Machine-learning estimates, not calculations

At the ML-HSE level, the vacancy–phosphorus complex (V_{Si}–P_{C}) in 4H-silicon carbide (remark: shallow levels aren't counted) shows an E(-2/-3) - E_VBM of 2.78 eV.
At the estimated HSE level, interstitial Ni next to interstitial O in HfO2 in Pca21 (remark: shallow levels aren't counted) shows an E(-1/-2) - E_VBM of 3.54 eV.